The numbers that follow are not calculations or measurements: all are machine-learned estimates of what the specified method would give. Some random noise has been added.

We report the ML-estimated r2SCAN+rVV10 work of separation after relaxation for Au(111) deposited over B at an areal density of 8.3 nm^-2 on Ta-ended ε-Fe2N-type Ta2N(0001) (remark: this method has passed no lab check, and failed one on pairs that react) as 2.9 J/m2.
The relaxed work of separation (cost per unit area of detaching the film, with the impurity on the more favourable face) that ML-estimated r2SCAN+rVV10 assigns to V-ended 211 MAX-type V2AlC(0001) covered first with a sheet density of 7.0e14 B atoms per cm² and then with Sn(100) (remark: this method has passed no lab check, and failed one on pairs that react) is 2.8 J/m2.
[ML-estimated r2SCAN] The relaxed adhesion energy (work per area to split the interface, minimized over which surface keeps the impurity) for an interface holding N at 4.6 atoms per nm² between Pd(001) and Sr-ended SrSnO3(010) (orthorhombic perovskite structure) (remark: not checked against measurements) is about 0.8 J/m2.
Turning to an interface holding S at 0.13 monolayer coverage between Fe(110) and SrF2(111) (fluorite structure) (remark: this method failed a lab check: a work of adhesion's change between two substrates), the ML-estimated r2SCAN+rVV10 work of separation amounts to 0.4 J/m².
Going by ML-estimated r2SCAN, the relaxed separation energy per unit area for Au(001) bonded to PtCoO2(01-12) (delafossite structure) with H at a dose of 8.1e14 cm^-2 in between (remark: not checked against measurements) should be about 0.8 J/m².
